Crystal  Symmetry  Case  Method  Remark  Result
SrLa2ZrO6  #148  -  ML-r2SCAN  -  predicted volume deformation potential of the minimum direct band gap -0.97 eV
Th2AlSb  #11  -  ML-r2SCAN  -  Fermi-level DOS including spin-orbit effects 0.506 per eV per atom
SrTi2BeI2O11  Cmc21  -  ML-r2SCAN  -  refractive index 2.11
Ba4Ra2Fe3S3O18  #35  -  ML-r2SCAN+U  -  maximum atomic magnetic moment μ_max 3.61 μ_B
HoPdIn  #189  -  ML-r2SCAN  -  K/μ 3.24
Rb2TiO3  #63  -  ML-r2SCAN  -  transverse elastic wave velocity vt 2.41 km/s
Ba2NiPd4Te3  P-4m2  -  ML-r2SCAN  -  largest sphere-integrated spin magnetisation 1.12 μ_B
YCrO3(100) on trigonal Si3N4(10-10)  -  -  ML-r2SCAN+rVV10  -  shortest distance across the interface 1.63 angstrom
EuHf7Mg9Sc7Cd7  Cm  -  ML-r2SCAN  -  mass density 6.52 g/cc
ZrNi7Sn2  #139  -  ML-r2SCAN  probably metallic, and in good metals electrons carry most of the heat  κph,min 0.95 W/(m·K)
TaICl4  I4/m  at 300 K  ML-r2SCAN+rVV10  -  lattice thermal diffusivity (D_lat) 0.65 mm²/s
GaSnTaO6  #149  -  ML-r2SCAN+rVV10 shifted to the HSE06 gap  -  birefringence value (Δn) at λ = 589 nm 0.073